Surrogate-model predictions

4H-SiC (P63mc), P on C's site next to Sc on C's site by ML-estimated HSE06 → pair binding energy (energy released on pairing) for P_C⁺ + Sc_C⁻ -> (P_C-Sc_C)⁰ 0.33 eV
wurtzite GaN (P63mc), Be on Ga's site next to interstitial Cr by ML-predicted HSE06 → pair binding energy (energy released on pairing) for Fermi level at the conduction band minimum 1.01 eV